Crystal, Symmetry, Case, Method, Remark, Result
Fe5Ga, Cmmm, (010) surface, ML-RPBE, -, DFT (RPBE) adsorption energy for C* 1.1 eV
Se6Sn4Sr, P1, (101) slab, ML-r2SCAN meta-GGA, -, ionization energy 5.0 eV
CdS(000-1)/ZrBi interface, -, -, ML-r2SCAN with HSE06 band edges, this method failed a lab check, n-type barrier height 0.1 eV
Pr2Nb2C3, C2/m, (31-1) surface, ML-r2SCAN meta-GGA, -, WF 3.0 eV
amorphous Ge74Mg26 oxynitride with 19% N, -, -, an ML model of a learned potential, -, volumetric mass density 3.7 g cm⁻³
amorphous S41Ta34Mg15Ti10 oxynitride with 31% N, -, -, an ML model of a learned potential, -, volumetric mass density 5.0 g cm⁻³
Ag3BaSb2, C2/m, -, ML-r2SCAN+rVV10, -, ΔEf -0.4 eV/atom
Fm-3m Ag(111)/P-3m1 HfS2(0001), -, -, ML-r2SCAN+rVV10 with HSE06 band edges, this method failed a lab check, n-type barrier height 0.2 eV
Rb2Te2, Pbam, -, ML-r2SCAN and r2SCAN+rVV10, -, electronic contribution to the dielectric constant 5.2
Si0.53125Ge0.40625Sn0.0625/GaSb0.3125As0.6875 heterojunction on Si0.25Ge0.75(001), -, -, ML-HSE06 with spin–orbit coupling, this method failed a lab check, Ev(Si0.53125Ge0.40625Sn0.0625) - Ev(GaAs0.6875Sb0.3125) -0.3 eV
single-layer MoSSe (Se side down)/Pb(111), -, -, ML-r2SCAN+rVV10, -, unrelaxed separation energy per unit area 0.4 J/m²
Im-3 IrAs3(110)/P42/mnm MgSb2O6(100) heterostructure, -, -, ML-r2SCAN+rVV10 with HSE06 band edges, -, Ev(IrAs3) - Ev(MgSb2O6) 3.6 eV
Al2InPd2Ti, Fd-3m, (210) slab, ML-r2SCAN meta-GGA, -, O adsorption energy (r2SCAN) -2.2 eV
Pt3Tl–amorphous HfSiO4 interface, -, -, ML-r2SCAN meta-GGA, a learned potential made the glass, unrelaxed interfacial separation energy per unit area 0.5 J/m²
Zn5AlBi4, Pbam, -, ML-r2SCAN+rVV10, -, ΔEf 0.1 eV/atom
Hf3CuO, Cmcm, -, ML-r2SCAN meta-GGA, -, bare plasma frequency ωpl 3.3 eV
ordered Sr0.5Ca0.5Te2, P4/nbm, N_Te, ML-r2SCAN+rVV10 with HSE06 band edges, further charges may be stable, acceptor level (0/-) above Ev 0.0 eV
"non-crystalline Te-As-Sb (34 at.% As and 4 at.% Sb, balance Te)", -, -, ML-r2SCAN+D3, a learned potential made the glass, formation energy per atom 0.1 eV/atom
Ca2Pb, Fm-3m, temperature: 300, ML-r2SCAN meta-GGA, -, "isotropic average of the lattice thermal conductivity tensor at 300 K without isotopic disorder (phonon Boltzmann equation, r2SCAN meta-GGA) 4 W/m-K"
"non-crystalline Se-Ge-Ga (7 at.% Ge and 3 at.% Ga, balance Se)", -, -, ML-r2SCAN+D3, a learned potential made the glass, formation energy per atom 0.0 eV/atom
Pb(111) on CaF2(111) (fluorite structure), -, -, ML-r2SCAN+rVV10 with HSE06 band edges, -, n-type barrier height 3.6 eV
non-crystalline Ta-Nb-Ge-O (cation ratio Ta:Nb:Ge = 85:8:7), -, -, ML-r2SCAN+rVV10, a learned potential made the glass, volumetric mass density 7.0 g cm⁻³
CdCl4KNa, P21/m, -, ML-r2SCAN+rVV10, -, ΔEf -1.8 eV/atom
C10H10Br2HgAs6O2, P-1, -, ML-HSE06 hybrid DFT, -, predicted VBM–CBM gap 2.9 eV
B2FLaO4, P32, Be_B, ML-DD-RSH-CAM, further charges may be stable, acceptor level (0/-) above Ev 2.6 eV
Al2N4SeTa, P-3m1, -, ML-r2SCAN meta-GGA, -, ΔEf -1.0 eV/atom
Fm-3m DyH2(110)/Pm-3m NbO(110) junction, -, -, ML-r2SCAN+rVV10, this method failed a lab check, work of separation (WoS) 2.2 J/m²
SrHf(AsO4)2, C2/m, -, ML-r2SCAN meta-GGA, -, modulus of elasticity in shear 38 GPa
Re dissolved in Ti at 850 K, -, -, ML-r2SCAN meta-GGA, -, intergranular segregation free energy -0.4 eV
C21Cd12Si2Ti28, P-1, (1-11) slab, ML-r2SCAN meta-GGA, -, F adsorption energy (r2SCAN) -2.4 eV
Pbcn AlTaO4(010)/Fm-3m MgO(100) heterostructure, -, -, ML-r2SCAN+rVV10 with HSE06 band edges, -, Ev(AlTaO4) - Ev(MgO) -0.1 eV
ordered Mg0.6Cd0.4O, P4/nmm, at 300 K, ML-r2SCAN meta-GGA, -, monoisotopic lattice thermal conductivity 8 W/m-K